# ML estimates for materials that may not exist (not calculations)

[ML-DFT-r2SCAN] cubic Ti₃AsFe in #221, (100) face: surface energy γ = 1.5 J/m^2
[ML-DFT-HSE06] orthorhombic In₂SnSe₄ in #70: estimated energy band gap = 1.5 eV